Within ML-r2SCAN+U, BiNi2MnO6 (R3, No. 146) (remark: without LO-TO splitting) is found to have a top zone-centre optical mode of 598 cm^-1. Nd2NiB10 (Pbam) was studied in ML-DFT-r2SCAN, where its bulk elastic modulus equals 189 GPa. melt-quenched amorphous Zr0.46Ta0.26Al0.16Ti0.12O2.05 was studied in ML-r2SCAN with HSE06's shift (remark: a learned potential made the glass; this method failed a lab check), where its predicted optical band gap (Tauc) equals 4.5 eV. hexagonal Sr3GaN3(0001) deposited on rhombohedral CdCN2(01-12) was studied in ML-r2SCAN+rVV10 (remark: this method failed a lab check), where its W_sep equals 1.0 J/m2. Within ML-DFT-r2SCAN, PtBi/3C-SiC(110) is found to have an interface energy of 1.5 J/m2. Within ML-r2SCAN and HSE06, KBaAl4SbO10 (P21/c, No. 14) is found to have a static k value of 9. melt-quenched amorphous Nb0.59Si0.41O2.29 was studied in ML-r2SCAN+rVV10 (remark: a learned potential made the glass), where its formation energy equals -2.9 eV/atom. C15 NdMg2(111) deposited on cubic PbS(111) was studied in ML-r2SCAN+rVV10 (remark: this method failed a lab check), where its W_sep equals 2.0 J/m2. Within ML-r2SCAN+rVV10 with HSE06 band edges, a NiAl(110) coating on MgWO4(−111) (wolframite type) is found to have a Schottky barrier height for electrons of 0.7 eV. amorphous Si90Ti10 oxynitride with 29% N was studied in an ML model of a learned potential, where its mass density ρ_m equals 2.6 g/cc. Within ML-r2SCAN+rVV10 with HSE06 band edges, Se on P's site in SrCaP2 (P-62m) (remark: further charges may be stable) is found to have a donor level (0/1+) above E_v of 0.2 eV. Within ML-DFT-r2SCAN, the (331) CuBiGa surface (F-43m, No. 216) is found to have a surface energy of 0.4 J/m2. Within ML-DFT-r2SCAN, a neutral Ti monovacancy in CsTi3O6 (Immm, No. 71) (Ti-rich) is found to have an E_form of 3.7 eV. the (110) Ca2SnSe4 surface (C2/m, No. 12) (from the bulk band edges) was studied in ML-DFT-HSE06, where its IP equals 5.7 eV. the (102) Al2AuFe surface (P4/mmm, No. 123) was studied in ML-r2SCAN+rVV10, where its surface energy equals 1.5 J/m2. Within ML-HSE06 + spin-orbit coupling, InSb/Al0.875Ga0.125Sb on InSb(001) (remark: this method failed a lab check) is found to have a valence band offset (InSb relative to Al0.875Ga0.125Sb) of 0.1 eV. Within ML-DFT-r2SCAN, the (01-15) Mg2Cr3MoTe8 surface (R-3m, No. 166) (from the bulk band edges) is found to have an IP of 5.1 eV. Within ML-DFT-r2SCAN, Ti5ZnIn2 (I4/mmm, No. 139) is found to have an ω_p of 2.6 eV. Within ML-r2SCAN+rVV10, α-Ti3SiC2(0001) deposited on tetragonal AlGaAs2(001) [zincblende (100)] (remark: this method failed a lab check) is found to have a W_sep of 2.9 J/m2. cubic InAs(110) deposited on hexagonal Nb2GaC(0001), lattice match 2 was studied in ML-r2SCAN+rVV10 (remark: this method failed a lab check), where its W_sep equals 2.9 J/m2. Within an ML model of the study of a defect (r2SCAN+rVV10, against HSE06's band edges), a N dopant on a S site in NaSmS2 (R-3m, No. 166) (remark: further charges may be stable) is found to have a ΔH_f of the defect at E_F = E_VBM + E_g/2 in its most favorable growth limit of 1.5 eV. Within ML-r2SCAN with HSE06 band edges, a native Ho interstitial in HoSeF (P21/m, No. 11) (in the growth that favours it most) (remark: further charges may be stable) is found to have an energy of defect formation with the Fermi level at the gap centre of 2.6 eV. Within ML-r2SCAN+rVV10 with HSE06 band edges, trigonal Cs2PtC2(10-10) on a cubic GaN(110) substrate is found to have a valence band offset (Cs2PtC2 relative to GaN) of 2.9 eV. the junction between LaScO3 and K0.5Na0.5Ta0.25Nb0.75O3 grown on SrTiO3(001) was studied in an ML model of a dielectric-dependent hybrid + spin-orbit coupling (remark: this method failed a lab check), where its valence band offset (LaScO3 relative to K0.5Na0.5Ta0.25Nb0.75O3) equals 0.1 eV.